formula & space group & functional & energy separation of the spin-split conduction bands [meV] \\
\hline
Br1 I1 O1 Sr2 & C2/m, no. 12 & ML-r²SCAN + SOC & 0.0 \\
CsBiN7 & P212121 & ML-r²SCAN + SOC & 41.5 \\
PaLiRb$_{2}$S$_{4}$ & #10 & ML-r²SCAN + SOC & 0.0 \\
HgCs$_{2}$S & #15 & ML-r²SCAN + SOC & 0.0 \\
Rb$_{2}$SnP$_{2}$O$_{8}$ & #147 & ML-r²SCAN + SOC & 0.0 \\
ThYO$_{2}$N & #1 & ML-r²SCAN + SOC & 0.0 \\
C15H16OsBrO & P-1 & ML-r²SCAN + SOC & 0.0 \\
Ag2LaAlS4 & I-4 & ML-r²SCAN + SOC & 0.1 \\